Rough figures, taken from calculations and perturbed at random.

Based on approximate r²SCAN, the migration barrier for 3D percolation for diffusion of interstitial lithium in tetragonal ZrO2 (singly positive) (remark: The r2SCAN search in the smaller supercell gave a path whose top lies 1.9 eV above this path's highest saddle in that same cell; r2SCAN's barrier changed by +1.64 eV from the smaller supercell to the larger, so it may not be converged in the cell's size; With this defect the whole of the smaller supercell can distort from the tetragonal structure, and fall in r2SCAN by 0.6 eV) is estimated at 2.48 eV.
For a system consisting of diffusion of interstitial antimony in ordered ferroelectric Hf0.5Zr0.5O2 (net charge +5) (remark: The r2SCAN search in the smaller supercell gave a path whose top lies 0.3 eV above this path's highest saddle in that same cell; In r2SCAN the search met a form with two or more host atoms on other elements' sites, 2.4 eV under the path's top), the approximate HSE (0 1 0) in-plane migration barrier is about 2.98 eV.
Based on approximate r2SCAN+rVV10 with HSE06 band edges, the valence band offset of BN with respect to Si3N4 for BN(0001) (P6_3/mmc)/Si3N4(10-10) (P6_3/m) is estimated at -0.73 eV.
The approximate r²SCAN value of the ΔE relative to the closest pair (lowest found, q = -2, d = 4.02 Å) for C on O's site next to Ti on Hf's site in monoclinic HfO2 (P21/c) is 0.54 eV.
Within the approximate HSE approximation, the E(solute at interface) − E(solute in bulk GaN) for Al- or Ga-site Si at the Al0.25Ga0.75N-on-GaN(0001) interface (areal density 2.85 × 10¹⁴ cm⁻²) takes the value -0.03 eV.
The value we adopt for the approximate HSE metastable charge-state transition level (2-/-) under the CBM of germanium substituting for zirconium complexed with silicon substituting for zirconium in baddeleyite (ZrO2) is 2.1 eV.
Result for InGaSb2(100) (P-4m2) [zincblende (110)]/La2Hf2O7(110) (Fd-3m), approximate r2SCAN+rVV10 with HSE06 band edges level, valence band offset of InGaSb2 with respect to La2Hf2O7: about 3.66 eV.
